Co₆Ni₃Sn₂PdO₁₈ [I4̄m2] by ML-r2SCAN+U => average electron effective mass 1.5 m_e
K₂RbNa₆Li₂AgBr₁₂ [C2/c] by ML-r2SCAN+rVV10 => average electron effective mass 0.4 m_e
strontium monoaluminate (SrAl₂O₄) [C2/c] by ML-r²SCAN => average electron effective mass 0.4 m_e
Ra₂ZrW₂N₆ [R3̄m] by ML-r²SCAN => average electron effective mass 0.7 m_e
CsFe₃Mo₂O₁₁ [P321] by ML-r2SCAN+U => average electron effective mass 11 m_e
GdAu₃O₆ [R3̄] by ML-r²SCAN => average electron effective mass 2.4 m_e
Sr2ZnSbP [Cmc21] by ML-r²SCAN => average electron effective mass 0.5 m_e
TlPbLaBr6 [P-31c] by ML-r2SCAN+rVV10 => average electron effective mass 11 m_e